At the ML-r²SCAN level, RbPtAs in P6$_{3}$/mmc, hexagonal shows a shear elastic modulus of 20.1 GPa. At the ML-r2SCAN+rVV10 level, the (H$_{3}$O)ZnBr$_{3}$ (210) surface in Pnma, orthorhombic shows a surface energy of 0.18 J/m^2. According to ML-r2SCAN+rVV10, B$_{0.55}$In$_{0.25}$Al$_{0.2}$O$_{x}$ glass (remark: a learned potential made the glass) has an E$_{form}$ of -2.48 eV atom⁻¹. At the ML-HSE level, CsGeSbS$_{4}$ in P2$_{1}$, monoclinic shows an estimated bandgap of 3.00 eV. At the ML-r2SCAN with HSE06's shift level, La$_{0.53}$Ta$_{0.32}$Hf$_{0.08}$Mg$_{0.07}$O$_{1.82}$ glass (remark: a learned potential made the glass; this method failed a lab check) shows an estimated E$_{g}$ (Tauc) of 5.15 eV. At the ML-r²SCAN level, K3ScP2 in Ibam shows an ε$_{∞}$ of 5.10. According to ML-r²SCAN, YAc3Be4O10 in P1 has a bulk modulus B$_{0}$ of 145 GPa. At the ML-r2SCAN+rVV10 level, LiLaTe2 in Pmmn shows a conduction-band effective mass of 0.47 m_e. At the ML-r²SCAN level, YCu5 on N-terminated diamond(110) shows an interfacial energy of 4.75 J/m^2. According to ML-r²SCAN, the Mn$_{2}$IrOs$_{3}$ (11$\bar{2}$0) surface in R3m, rhombohedral has an E$_{vac}$ − E$_{F}$ of 4.70 eV. At the ML-r²SCAN level, C$_{3}$H$_{7}$NO$_{4}$ in P2$_{1}$2$_{1}$2$_{1}$, orthorhombic (temperature: 300) shows an isotope-pure κ$_{ph}$ at room temperature, averaged over directions (BTE, r2SCAN) of 1.46 W/mK. At the ML-r²SCAN level, a dilute C solute in Sn in I4/mmm shows a ΔH$_{sol}$ (elemental solute reference) of 3.45 eV. According to ML-r2SCAN+rVV10, P6222 NbSi2(10-10) on Pm-3m BaZrO3(100) (remark: this method failed a lab check) has a work of separation per unit area of 1.87 J/m^2. At the ML-r²SCAN level, HfIrPtAl in F-43m shows a plasma energy of 4.15 eV. At the ML-r2SCAN+rVV10 level, GeDyTe3 in R-3 shows a conduction-band effective mass of 0.44 m_e. According to ML-r²SCAN, BaCa$_{3}$Mn$_{4}$O$_{12}$ in Pca2$_{1}$, orthorhombic has an E$_{form}$ of -2.57 eV atom⁻¹. At the ML-r²SCAN level, the BaAg$_{5}$ (10$\bar{1}$3) surface in P6/mmm, hexagonal shows a surface energy of 0.74 J/m^2. At the ML-HSE level, the Ra$_{2}$HCl$_{2}$F (112) surface in P4/nmm, tetragonal (from the bulk band edges) shows an ionization potential of 5.69 eV. At the ML-r²SCAN level, Y$_{4}$PtGa$_{12}$ in Im$\bar{3}$m, cubic shows a ρ(300 K) of 26.9 micro-ohm cm. According to ML-r2SCAN+rVV10, the Na$_{3}$Sn$_{5}$Te$_{9}$ (10$\bar{1}$0) surface in P6$_{3}$, hexagonal has an E$_{vac}$ − E$_{F}$ of 4.68 eV. At the ML-r²SCAN level, AgCrSnSe$_{3}$ in Cmcm, orthorhombic shows an E$_{form}$ of -0.48 eV atom⁻¹. At the ML-r²SCAN level, the (111) surface of FeGa4 in P4/mmm shows an E$_{vac}$ − E$_{F}$ of 4.30 eV. According to an ML model of the study of adsorption in HSE06 (starting from r2SCAN's structures), the Sr$_{2}$Pt$_{3}$AgGa$_{4}$ (001) surface in P$\bar{4}$m2, tetragonal has an adsorption energy E$_{ads}$ of OH calculated with the HSE06 hybrid functional of -1.27 eV. According to ML-r²SCAN, MgAlS2 in Cmmm has an E$_{form}$ of -1.20 eV atom⁻¹. At the ML-r²SCAN level, Zr$_{0.44}$Ti$_{0.36}$La$_{0.2}$O$_{1.9}$ glass (remark: a learned potential made the glass) shows a DC dielectric constant of 25.2. At the ML-r2SCAN+rVV10 with HSE06 band edges level, the LaGaO$_{3}$(010) (orthorhombic perovskite structure)/La(111) interface shows a Schottky barrier to the conduction band of 1.74 eV. At the ML-HSE06+SOC level, In0.9375Ga0.0625As/In0.1875Al0.0625Ga0.75As0.375Sb0.625 on InAs(001) (remark: this method failed a lab check) shows an electron barrier from the first layer into the second layer of 0.55 eV. At the ML-r2SCAN with HSE06 band edges level, a missing vanadium atom in V$_{9}$NiGe$_{7}$P$_{4}$O$_{44}$ in Fmm2, orthorhombic (remark: further charges may be stable) shows a (1-/0) charge transition level above the VBM of 1.21 eV. According to ML-r²SCAN, the ThBi (110) surface in Fm$\bar{3}$m, cubic has a H adsorption energy (r2SCAN) of -0.66 eV. At the ML-r2SCAN+rVV10 level, PaNb$_{2}$Bi$_{2}$SbO$_{15}$ in P2$_{1}$/m, monoclinic shows a shear elastic modulus of 67 GPa. According to ML-r2SCAN+U, Mg$_{2}$MnSb$_{2}$O$_{8}$ in C2/c, monoclinic has a conduction-band effective mass of 0.37 m_e. At the ML-r²SCAN level, a HfW$_{2}$/α-Ga$_{2}$O$_{3}$(0001) stack shows an interfacial energy of -3.21 J/m^2.